Estimated by a model fitted to DFT

Within ML-predicted r2SCAN+rVV10, Rh(100)/BaNbO3(100) is found to have a work of separation of 2.9 J/m².

Within ML-predicted r2SCAN+rVV10, WC(11-20)/AlSb(111)B (remark: this method failed a lab check: work of separation) is found to have a work of separation of 2 J/m².

P-421c Pd4S(001) on P4/mmm FePt(001) was studied in ML-predicted r2SCAN+rVV10, where its work of separation equals 4.1 J/m².

I4/mmm TiAl3(001) on F-43m BeSe(100) was studied in ML-predicted r2SCAN+rVV10 (remark: this method failed a lab check: work of separation), where its work of separation equals 2.1 J/m².

TaP(001)/MgTa2O6(100) was studied in ML-predicted r2SCAN+rVV10 (remark: this method failed a lab check: work of separation), where its work of separation equals 2.5 J/m².

Within ML-predicted r2SCAN+rVV10, V(110) on MoC(10−11) (tungsten carbide structure) (remark: this method has passed no lab check, and failed one on pairs that react) is found to have a work of separation of 5.2 J/m².

ZrB2(10-11)/NiO(100) was studied in ML-predicted r2SCAN+rVV10 (remark: this method failed a lab check: work of separation), where its work of separation equals 1.9 J/m².

Within ML-predicted r2SCAN+rVV10, SrTiN2(001)/Ba2CaWO6(110) is found to have a work of separation of 1 J/m².